Machine-learning estimates for real and hypothetical materials

Calculations on a Rh(001) coating on Sn-ended Zr2SnC(0001) (211 MAX type) with ML-r²SCAN+rVV10 (remark: this method failed a lab check) yield an interfacial work of adhesion (bounded above by 2γ of the metal) of 4.37 J/m^2. With ML-r²SCAN+rVV10, we obtain for Pt3Sn(111) on SrHfO3(001) (orthorhombic perovskite structure) (remark: this method failed a lab check) an interfacial work of adhesion (bounded above by 2γ of the metal) of 1.25 J/m^2. With ML-r²SCAN+rVV10, we obtain for Ir(111) on V-ended V3Si(111) (A15 structure) (remark: this method failed a lab check) an interfacial work of adhesion (bounded above by 2γ of the metal) of 5.1 J/m^2. Calculations on a TiN(001) coating on MgWO4(−111) (wolframite type) with ML-r²SCAN+rVV10 (remark: this method failed a lab check) yield an interfacial work of adhesion (bounded above by 2γ of the metal) of 1.01 J/m^2.